| Formula | Symmetry | Case | Method | Remark | Result |
|---|---|---|---|---|---|
| V3B2(100)/Li3TaO4(001) stack | - | - | ML-r²SCAN+rVV10 | this method failed a lab check | work of separation per unit area 2.33 J m-2 |
| HoHg(110)/Cr2AlC(10-10) stack | - | - | ML-r²SCAN+rVV10 | this method failed a lab check | work of separation per unit area 2.15 J m-2 |
| V2CAs | P63/mmc | (10-10) surface | ML-r²SCAN | - | WF 4.63 eV |
| LiAuBePtS4 | Pm | (100) surface | ML-r²SCAN | - | E_surf 0.39 J m-2 |
| Zr2Cu2In | P4/mbm | (100) surface | ML-r²SCAN | - | E_surf 1.85 J m-2 |
| stack with a mixed oxide of uranium (75%) and aluminum (25%) between amorphous SiO2 and amorphous HfO2 | - | - | ML-r²SCAN | a learned potential made the glass; this method failed a lab check; the HfO2 is largely crystalline | threshold voltage shift ΔV_th -0.115 V |
| KLiCe2S4 | P21 | - | ML-r²SCAN | - | effective mass of electrons 8.8 mₑ |
| In2NiZrO6 | R3 | - | ML-HSE | - | estimated energy gap 3.77 eV |
| CsKTeO3 | P-3m1 | neutral O vacancy, O-rich | ML-r²SCAN | - | formation energy E_f 3.09 eV |
| Ba3As2(001) slab | I-42d | from the bulk band edges | ML-r²SCAN+rVV10 | - | ionization energy 2.94 eV |
| InP/In0.75Ga0.25As on In0.625Al0.375As(001) | - | - | ML-HSE06 + SOC | this method failed a lab check | VBM of InP relative to In0.75Ga0.25As -0.44 eV |
| Ce2MnO4 | Fd-3m | - | ML-r²SCAN+U | - | m_h* 15.5 mₑ |